ML estimates for possibly hypothetical materials (not calculations)

compound, symmetry, system, method, result
MgRhCu2, P4/mmm, -, ML-DFT (r2SCAN), interband part of Im ε(ω) at a photon energy of 5 eV 5.64
Cu3Ir3Pd4Se12O5, Im-3, -, ML-DFT (r2SCAN), CIE 1976 lightness 68.8
BaMn2As2, P-3m1, "(10-11) facet, from the bulk band edges", ML-r2SCAN+rVV10, CBM depth below vacuum 2.78 eV
SrCa3O4, Pm-3m, at 300 K, ML-DFT (r2SCAN), percent of lattice heat conduction due to interband phonon tunneling 3.6
AgCu2AsS4, I222, -, ML-r2SCAN+rVV10 shifted to the HSE06 gap, birefringence Δn at 589 nm 0.45
LiNpZrO6, P-1, -, ML-DFT (r2SCAN), Js 0.048 T
Bi(01-12)/PdHg(110), -, -, ML-r2SCAN+rVV10, contact potential difference (CPD) -0.43 eV
ScSn2, Cmcm, -, ML-DFT (r2SCAN), Debye temperature θD 288 K
GdAuTe2, P-421m, -, ML-r2SCAN shifted to the HSE06 gap, refractive index n in the crystallographic c direction at λ = 589 nm 4.21
VRh4Zn2In, Cmmm, -, ML-DFT (r2SCAN), d ln M/d ln V 2.99
BiCa2ScO6, R3, -, ML-DFT (r2SCAN), highest longitudinal piezoelectric constant e 0.73 C/m²
Ba3CaGa12Pd4, I-4m2, -, ML-DFT (r2SCAN), smallest intraband plasma frequency 2.65 eV